Estimated by a model fitted to DFT

{"formula": "Fm-3m Al (100)/P63/mmc Ti (0001)", "xc": "ML-r²SCAN+rVV10", "interfacial work of separation [J/m^2]": 3.77}
{"formula": "P-6m2 MoP(10-10) on Pm-3m YbIn(111)", "xc": "ML-r²SCAN+rVV10", "interfacial work of separation [J/m^2]": 2.31}
{"formula": "Pm-3m MgAu (110)/Pna21 BeSiN2 (010)", "xc": "ML-r²SCAN+rVV10", "remark": "this method failed a lab check: work of separation", "interfacial work of separation [J/m^2]": 1.64}
{"formula": "I4/mmm In(101) on Fm-3m Li2S(110)", "xc": "ML-r²SCAN+rVV10", "remark": "this method failed a lab check: work of separation", "interfacial work of separation [J/m^2]": 0.45}
{"formula": "Pm-3m SrHg (110)/Pm-3n W (110)", "xc": "ML-r²SCAN+rVV10", "interfacial work of separation [J/m^2]": 2.24}
{"formula": "I-42m Ag2ZnSnS4(001) on F-43m LiZnP(110)", "xc": "ML-r²SCAN+rVV10", "interfacial work of separation [J/m^2]": 0.76}
{"formula": "Cmcm ZrGe2 (010)/Pm-3m YMg (100)", "xc": "ML-r²SCAN+rVV10", "interfacial work of separation [J/m^2]": 3.51}
{"formula": "Im-3m W (110)/Fm-3m NbC (100)", "xc": "ML-r²SCAN+rVV10", "interfacial work of separation [J/m^2]": 3.99}
{"formula": "Cmcm ZrSi (010)/Fm-3m DyH2 (111)", "xc": "ML-r²SCAN+rVV10", "interfacial work of separation [J/m^2]": 1.77}
{"formula": "P63/mmc Zr (0001)/P63/mmc Cr2AlC (0001)", "xc": "ML-r²SCAN+rVV10", "interfacial work of separation [J/m^2]": 4.58}
{"formula": "Pm-3m LiTl (111)/Pm-3m Ni3Si (100)", "xc": "ML-r²SCAN+rVV10", "interfacial work of separation [J/m^2]": 2.67}
{"formula": "Ima2 Ba2In2O5 (100)/P63/mmc AgAlO2 (10-10)", "xc": "ML-r²SCAN+rVV10", "interfacial work of separation [J/m^2]": 1.36}
{"formula": "Au (111) on a Si-terminated A15-structured Mo3Si (110) substrate", "xc": "ML-r²SCAN+rVV10", "remark": "this method has passed no lab check, and failed one on pairs that react", "interfacial work of separation [J/m^2]": 2.59}
{"formula": "Fm-3m Ag(100) on I4/m Nb5Se4(110)", "xc": "ML-r²SCAN+rVV10", "interfacial work of separation [J/m^2]": 1.27}
{"formula": "Fm-3m Au (111)/Fm-3m NdSb (100)", "xc": "ML-r²SCAN+rVV10", "interfacial work of separation [J/m^2]": 1.61}
{"formula": "Im-3m Mo (100)/Pm-3m ThTe (100)", "xc": "ML-r²SCAN+rVV10", "interfacial work of separation [J/m^2]": 3.66}
{"formula": "P63/mmc CuS (0001)/P-3m1 ZrSe2 (0001)", "xc": "ML-r²SCAN+rVV10", "remark": "this method failed a lab check: work of separation", "interfacial work of separation [J/m^2]": 0.87}
{"formula": "R-3m RbHoO2 (0001)/P2/c GdTaO4 (010)", "xc": "ML-r²SCAN+rVV10", "interfacial work of separation [J/m^2]": 0.25}
{"formula": "P63/mmc Ru (0001)/Pnnm RuAs2 (010)", "xc": "ML-r²SCAN+rVV10", "remark": "this method failed a lab check: work of separation", "interfacial work of separation [J/m^2]": 3.11}
{"formula": "I4/mmm Hf3Te2 (001)/Pm-3m RuAl (111)", "xc": "ML-r²SCAN+rVV10", "interfacial work of separation [J/m^2]": 1.95}
{"formula": "P63/mmc AuSn (10-11)/P63/mmc Sr (10-10)", "xc": "ML-r²SCAN+rVV10", "interfacial work of separation [J/m^2]": 2.11}
{"formula": "Fd-3m Fe3O4 (111)/P-6m2 WC (11-20)", "xc": "ML-r²SCAN+rVV10", "interfacial work of separation [J/m^2]": 3.58}
{"formula": "R-3m Ba3Nb2O8 (01-12)/Pnma LaScO3 (001)", "xc": "ML-r²SCAN+rVV10", "interfacial work of separation [J/m^2]": 1.34}
{"formula": "Pnnm PtGe2 (010)/I-4 Zr3Te (100)", "xc": "ML-r²SCAN+rVV10", "interfacial work of separation [J/m^2]": 2.63}